Machine-learning estimates, not calculations

P-3m1 Tm2O2S(0001) on P21/m PbTi3O7(001) by ML-estimated r2SCAN+rVV10 → ideal work of separation (W_sep) 1.81 J/m2
Ca(001) coating on MgB2(10−11) by ML-estimated r2SCAN+rVV10 (remark: this method has passed no lab check, and failed one on pairs that react) → separation work 1.71 J/m2
Co(0001) coating on V2C(110) by ML-estimated r2SCAN+rVV10 (remark: this method has passed no lab check, and failed one on pairs that react) → separation work 4.15 J/m2
tetragonal Ta2Se(001)/hexagonal NiSb(10-10) by ML-estimated r2SCAN+rVV10 → ideal work of separation (W_sep) 0.42 J/m2
R-3m KHoS2(10-14) on Fm-3m KH(110) by ML-estimated r2SCAN+rVV10 → ideal work of separation (W_sep) 0.62 J/m2
orthorhombic PdSi(101)/tetragonal Sr4P2O(110) by ML-estimated r2SCAN+rVV10 (remark: this method failed a lab check: work of separation) → ideal work of separation (W_sep) 1.15 J/m2
Pm-3m TbHg(110) on Pmmn Ag3Sn(001) by ML-estimated r2SCAN+rVV10 → ideal work of separation (W_sep) 1.84 J/m2
rhombohedral TlSbTe2(0001)/cubic Si(100) by ML-estimated r2SCAN+rVV10 → ideal work of separation (W_sep) 0.68 J/m2